Values estimated by a neural network for real and hypothetical materials

BeSnAs2 [P-4m2], interstitial H; ML-r²SCAN with HSE06 band edges (remark: further charges may be stable); (0/+) defect level above the top of the valence band: 0.70 eV
HfAl2AsPbIO11 [C2/m]; ML-r2SCAN; enthalpy of formation: -2.12 eV atom⁻¹
Sc3N [R-3m]; ML-r2SCAN; elastic shear modulus: 45.7 GPa
RhRuMo2Hf4 [P4/mmm]; ML-r2SCAN; enthalpy of formation: -0.52 eV atom⁻¹
Al0.5Ga0.5Sb/Hg0.5Zn0.5Se0.3125Te0.6875 heterostructure, strained to GaSb (001); ML-HSE06 with spin–orbit coupling (remark: this method failed a lab check); VBO (first layer relative to the second layer): 0.30 eV
SnLu2O5 [C2/c]; ML-DD-r²SCANH with spin-orbit coupling; predicted bandgap energy: 5.85 eV
Ga2InAg3Se6 [I-4], Zn-for-Ga substitution (Zn_Ga); an ML model of the study of a defect (r²SCAN+rVV10, against HSE06's band edges) (remark: further charges may be stable); defect formation energy for a midgap Fermi level, minimized over the allowed atomic chemical potentials: 0.29 eV
C22H30Sb4O6 [P-1]; ML-r²SCAN+rVV10; enthalpy of formation: -0.22 eV atom⁻¹
Ni2In21Al18Sc26 [P1], neutral Sc monovacancy (V_Sc), scandium chemical potential at its upper limit; ML-r2SCAN; formation energy E_f: 0.86 eV
Ni3P(100) [I-4]/BaNb7O9(001) [P4/mmm]; ML-r²SCAN+rVV10 (remark: this method failed a lab check); work of separation per unit area: 1.80 J/m2
Pt6AgCuZr2Y [P-1]; ML-r2SCAN; ω_p: 3.74 eV
a-Y15.7B15.3Hf5.9Sr2.4O60.7; ML-r2SCAN (remark: a learned potential made the glass); static dielectric constant ε_0: 12.9
(20-1) Re2Mo3W3Li4 surface [C2/m]; ML-r2SCAN; specific surface energy: 1.69 J/m2
(001) MnAl2Ca2GeO8 surface [P2/m]; ML-r2SCAN; VBM depth below vacuum: 4.48 eV
Fm-3m BaS(100) on I-42d CuInS2(110); ML-r²SCAN+rVV10 (remark: this method failed a lab check); work of separation per unit area: 0.58 J/m2
SiO2/HfO2 (amorphous, oxide dipole layer with B/W = 50/50); ML-r2SCAN (remark: a learned potential made the glass; this method failed a lab check; the HfO2 is largely crystalline); ΔV_T: -0.211 V